Pna21 ZnGeN2 (100)/I-42d CuGaSe2 (101) by ML-r²SCAN+rVV10 => shortest nearest-neighbor distance across the interface 1.86 Å
Ir5Re24 intermetallic (space group I-43m, #217) by ML-DFT-r2SCAN => unscreened free-carrier plasma energy ħω_p 2.49 eV